{"compound": "Ag2TlBS4", "space_group": "I-4, tetragonal", "method": "ML-r2SCAN", "strongest infrared line [cm-1]": 582}